Surrogate-model predictions

According to ML-predicted r2SCAN+rVV10, P4/mmm MnGa(001) on P42/mnm MoO2(100) has an interfacial work of separation of 2.86 J/m2.

According to ML-predicted r2SCAN+rVV10, a film of cubic Pd$_3$Sn(111) on cubic LaCd(111) has an interfacial work of separation of 2.6 J/m2.

According to ML-predicted r2SCAN+rVV10, a film of trigonal SiTe$_2$(0001) on CrB-type TaB(111) has an interfacial work of separation of 1.79 J/m2.

According to ML-predicted r2SCAN+rVV10, Pmmn Cu3Sn(100) on R3m InSe(0001) (remark: this method failed a lab check: work of separation) has an interfacial work of separation of 0.29 J/m2.

According to ML-predicted r2SCAN+rVV10, a film of cubic TmMg(100) on tetragonal MnIr(112) has an interfacial work of separation of 3.57 J/m2.

At the ML-predicted r2SCAN+rVV10 level, a film of tetragonal NbPd$_3$(001) on fluorite CaF$_2$(110) (remark: this method failed a lab check: work of separation) shows an interfacial work of separation of 1.04 J/m2.

At the ML-predicted r2SCAN+rVV10 level, a film of α2-Ti$_3$Al(0001) on L12 Ni$_3$Si(111) shows an interfacial work of separation of 4.68 J/m2.

At the ML-predicted r2SCAN+rVV10 level, a film of delafossite PtCoO$_2$(01-12) on tetragonal HfH$_2$(101) shows an interfacial work of separation of 2.87 J/m2.